Q: What does ML-r2SCAN meta-GGA give for trigonal Mo$_{2}$WN$_{3}$ (P$\bar{3}$1m, No. 162)?
A: The room-temperature resistivity is 23.0 μΩ-cm.

Task: estimate the ML-r2SCAN meta-GGA result for orthorhombic Ga$_{4}$Pt$_{2}$LaSr (Amm2, No. 38).
Answer: plasma frequency 4.03 eV

Task: estimate the ML-vdW-DF-cx result for orthorhombic TiAsTe (Immm, No. 71).
Answer: predicted energy gap 0.00 eV

Q: What does ML-r2SCAN+rVV10 with HSE06 band edges give for ZrSiSe/ZrS$_{2}$ monolayer (remark: this method failed a lab check)?
A: The Φ$_{Bn}$ is 0.28 eV.

Task: estimate the ML model of a learned potential result for glassy Ge$_{27}$Si$_{51}$As$_{15}$Sb$_{7}$.
Answer: ρ 4.27 g/cm^3

Task: estimate the ML-r2SCAN meta-GGA result for monoclinic Sn$_{3}$VTa$_{3}$YO (Cm, No. 8).
Answer: bulk modulus B$_{0}$ 132 GPa

Task: estimate the ML-HSE06 hybrid DFT result for cubic ordered Al₀.₅Ga₀.₅SiO₃ (P2₁3, #198).
Answer: low-frequency dielectric constant 6.6

Task: estimate the ML-HSE06 + spin-orbit coupling result for Al$_{0.875}$In$_{0.125}$P/Al$_{0.6875}$Ga$_{0.3125}$As$_{0.625}$P$_{0.375}$ on a (001) In$_{0.25}$Al$_{0.75}$As substrate (remark: this method failed a lab check).
Answer: E$_{v}$(first layer) - E$_{v}$(second layer) -0.33 eV

Task: estimate the ML-HSE06 hybrid DFT result for H$_{i}$ in monoclinic Au$_{2}$Se$_{4}$O$_{11}$ (C2/c, No. 15) (remark: further charges may be stable).
Answer: acceptor ionization energy (0/-) 2.76 eV

Q: What does ML-r2SCAN+U give for Ba2ZnSO6 (R3) (remark: without LO-TO splitting)?
A: The ω$_{max}$(Γ) is 831 cm⁻¹.

Q: What does ML-r2SCAN with HSE06's shift give for glassy As$_{24}$Sb$_{27}$Te$_{49}$ (remark: a learned potential made the glass; this method failed a lab check)?
A: The predicted Tauc optical gap is 0.61 eV.

Q: What does ML-r2SCAN meta-GGA give for trigonal Cr$_{4}$W$_{2}$V$_{3}$ (P$\bar{3}$m1, No. 164)?
A: The shear modulus is 100 GPa.

Task: estimate the ML-r2SCAN with HSE06 band edges result for a Ta$_{2}$Si contact on InGaAs$_{2}$ (001) (remark: this method failed a lab check).
Answer: Φ$_{Bn}$ -0.06 eV

Task: estimate the ML-GW (G0W0@r2SCAN) result for tetragonal Ga$_{2}$Sr$_{3}$S$_{6}$ (I4/mmm, No. 139).
Answer: predicted energy gap 1.75 eV

Task: estimate the ML-r2SCAN+rVV10 with HSE06 band edges result for Ta (110)/WS$_{2}$ monolayer (remark: this method failed a lab check).
Answer: Φ$_{Bn}$ 0.84 eV

Task: estimate the ML-r2SCAN+rVV10 result for orthorhombic CrO$_{3}$ (Ama2, No. 40).
Answer: hole effective mass 4.7 m_e

Task: estimate the ML-r2SCAN meta-GGA result for tetragonal NbZrLaO$_{6}$ (P4$_{2}$nm, No. 102) (remark: without LO-TO splitting).
Answer: ω$_{max}$(Γ) 800 cm⁻¹

Q: What does ML-r2SCAN meta-GGA give for a dilute Ir solute in In (I4/mmm)?
A: The solution energy referenced to the solute's elemental chemical potential is 0.75 eV.

Q: What does ML-r2SCAN meta-GGA give for the rhombohedral Zr$_{3}$ScN$_{2}$(11$\bar{2}$0) surface (R3m, No. 160)?
A: The surface formation energy is 1.93 J/m^2.

Task: estimate the ML-r2SCAN+rVV10 result for glassy (Al$_{2}$O$_{3}$)$_{0.6}$(WO$_{3}$)$_{0.333}$(Lu$_{2}$O$_{3}$)$_{0.067}$ (remark: a learned potential made the glass).
Answer: modulus of elasticity 110 GPa

Task: estimate the ML-r2SCAN+rVV10 result for the SnSc$_{2}$C MAX phase(0001) surface.
Answer: workfunction 4.58 eV

Task: estimate the ML-r2SCAN meta-GGA result for the dilute limit of Sn doping in bcc Ni.
Answer: solution energy referenced to the solute's elemental chemical potential 0.05 eV

Task: estimate the ML-RPBE result for the (210) surface of AgNiGe (Pnma).
Answer: RPBE adsorption energy of N 1.15 eV

Q: What does ML-HSE06 on a learned potential's paths give for aluminum vacancy migration in cubic GaAl$_{3}$As$_{4}$ (P$\bar{4}$3m, No. 215) (ion charge: 3, path: the easiest)?
A: The E$_{mig}$ is 1.85 eV.